Estimates from a network trained on simulations for materials that may not exist (not calculations)

[ML-r²SCAN] Ti4C2N [Pmn21]: compression modulus = 222 GPa
[ML-r2SCAN+rVV10] BeCoP2O6 [P21]: compression modulus = 74 GPa